Rough figures, taken from calculations and perturbed at random

formula	space group	system	functional	remark	result
baddeleyite-type hafnia	-	S_O–H_i center	approximate hybrid DFT (HSE06)	a level of S_O–H_i may be missing	binding energy (positive if they attract) (Fermi level at mid-gap) -0.08 eV
α-Al2O3	R-3c	C on Al's site next to interstitial H	approximate hybrid DFT (HSE06)	C_Al–H_i(-2) has rearranged away from the named sites; the host may rearrange around C_Al–H_i(-3)	transition level above valence band (-2/-3) 6.18 eV
hexagonal lanthana	-	N_O–Y_La center	approximate hybrid DFT (HSE06)	the host may rearrange around N_O–Y_La(+5); N_O–Y_La(+5) may not be converged; the host may rearrange around N_O–Y_La(+4)	transition level above valence band (+5/+4) 1.27 eV
diamond cubic Si	Fd-3m	C on Si's site next to C on Si's site	approximate hybrid DFT (HSE06)	-	transition level below conduction band (0/-1) 1.01 eV
ZB gallium arsenide	-	Be_Ga–Ga_As center	approximate hybrid DFT (HSE06)	-	binding energy (positive if they attract) (Be_Ga(-1) + Ga_As(+1) + h⁺ → Be_Ga–Ga_As(+1)) 0.81 eV
wurtzite aluminum nitride	-	Mg_Al–Sc_Al center	approximate hybrid DFT (HSE06)	-	binding energy (positive if they attract) (Mg_Al(0) + Sc_Al(0) → Mg_Al–Sc_Al(0)) -0.05 eV
rhombohedral perovskite LAO	-	V_O–V_O center	approximate hybrid DFT (HSE06)	-	transition level above valence band (+1/0) 3.53 eV
bixbyite In2O3	Ia-3	W on In's site next to interstitial H	approximate hybrid DFT (HSE06)	-	binding energy (positive if they attract) (W_In(+3) + H_i(+1) → W_In–H_i(+4)) -0.72 eV
beta-gallium(III) oxide	C2/m, no. 12	C_O–Hf_Ga center	approximate hybrid DFT (HSE06)	-	transition level above valence band (+1/-1) 3.4 eV
2H-WSe2	P63/mmc	Cl on Se's site next to Re on W's site	approximate hybrid DFT (HSE06)	the donor level of Re_W is probably too deep	binding energy (positive if they attract) (Cl_Se(+1) + Re_W(+1) → Cl_Se–Re_W(+2)) -0.43 eV
bixbyite yttria	-	Si interstitial migration, net charge 0	approximate hybrid DFT (HSE06)	-	migration barrier (in all three dimensions) 1.21 eV
wurtzite gallium nitride	-	C_N–F_i center	approximate hybrid DFT (HSE06)	C_N–F_i can rearrange into a lower defect; F_i can rearrange into a lower defect	binding energy (positive if they attract) (between neutral defects) 1.65 eV
monoclinic ordered Hf0.5Zr0.5O2	Pc, no. 7	H_i–O_i center, long-range-ordered alloy	approximate hybrid DFT (HSE06)	-	transition level above valence band (-1/-3) 3.61 eV
cubic carbon	Fd-3m, no. 227	Mg_C–Si_C center	approximate hybrid DFT (HSE06)	-	binding energy (positive if they attract) (Fermi level at the conduction band's bottom) -1.57 eV
cubic boron nitride	F-43m, no. 216	Mg_B–V_B center	approximate hybrid DFT (HSE06)	Mg_B–v_B(0) can rearrange into a lower defect; Mg_B–v_B can rearrange into a lower defect	binding energy (positive if they attract) (between neutral defects) 0.63 eV
monoclinic ZrO2	P21/c	Ge on Zr's site next to Si on Zr's site	approximate hybrid DFT (HSE06)	-	transition level above valence band (+1/0) 0.41 eV
4H-silicon carbide	P63mc, no. 186	substitutional Al on the Si site adjacent to substitutional vanadium on the Si site	approximate hybrid DFT (HSE06)	-	binding energy (positive if they attract) (between neutral defects) 1.52 eV
zincblende aluminum arsenide	-	Co interstitial migration, singly positive, unpaired electrons: 2	approximate hybrid DFT (HSE06)	-	migration barrier (in all three dimensions) 0.98 eV
alpha-quartz SiO2	P3221	C on O's site next to S on O's site	approximate hybrid DFT (HSE06)	C_O–S_O(-1) has rearranged away from the named sites; C_O–S_O(-2) has rearranged away from the named sites	transition level below conduction band (-1/-2) 2.44 eV
zinc-blende InP	F-43m	S on P's site next to Sn on In's site	approximate hybrid DFT (HSE06)	-	binding energy (positive if they attract) (S_P(+1) + Sn_In(+1) → S_P–Sn_In(+2)) -0.67 eV
diamond-cubic germanium	-	N_Ge–N_Ge center	approximate hybrid DFT (HSE06)	-	binding energy (positive if they attract) (N_Ge(0) + N_Ge(0) → N_Ge–N_Ge(0)) 2.27 eV
rocksalt zirconium nitride	-	Zn–vacancy pair moving on the Zr sublattice	approximate DFT (r2SCAN)	The lowest form has the vacancy as far from the guest as the definition allows, so they may repel, and be kept together only by the definition	migration barrier (in all three dimensions) 3.57 eV
zincblende gallium antimonide	-	K interstitial migration, singly positive	approximate DFT (r2SCAN)	-	migration barrier (in all three dimensions) 1.46 eV
B4 zinc oxide	-	In_Zn–Na_Zn center	approximate hybrid DFT (HSE06)	a level of Na_Zn may be missing	binding energy (positive if they attract) (In_Zn(+1) + Na_Zn(-1) → In_Zn–Na_Zn(0)) 1.23 eV
hexagonal germania	-	Al_Ge–Y_Ge center	approximate hybrid DFT (HSE06)	Al_Ge–Y_Ge can rearrange into a lower defect; Y_Ge can rearrange into a lower defect	binding energy (positive if they attract) (Al_Ge(-1) + Y_Ge(0) → Al_Ge–Y_Ge(-1)) 0.75 eV
rocksalt magnesium oxide	-	Ga_Mg–Na_Mg center	approximate hybrid DFT (HSE06)	-	binding energy (positive if they attract) (Fermi level at mid-gap) 0.5 eV
β-silicon nitride	-	O_N–V_N center	approximate hybrid DFT (HSE06)	the host may rearrange around O_N(0)	binding energy (positive if they attract) (between neutral defects) 2.91 eV
cubic gallium phosphide	-	Cd_Ga–Mg_Ga center	approximate hybrid DFT (HSE06)	-	binding energy (positive if they attract) (between neutral defects) 0.1 eV
fluorite-type nickel disilicide	-	Ta–vacancy pair moving on the Ni sublattice	approximate DFT (r2SCAN)	In r2SCAN the search met a form with two or more host atoms on other elements' sites, 1.7 eV under the path's top	migration barrier (in all three dimensions) 2.85 eV
anatase titanium dioxide	-	Ta–vacancy pair moving on the Ti sublattice, triply negative	approximate DFT (r2SCAN)	The r2SCAN search in 96 sites also met a path whose top is at only about 2.3 eV	migration barrier (along [1 0 0]) 3.34 eV